According to ML-DFT-r2SCAN, BaThGe2 (No. 38) has a volume of 29 Å³/atom.
According to ML-DFT-r2SCAN, Sr4CaMgAl4N8 (No. 5) has a volume of 14 Å³/atom.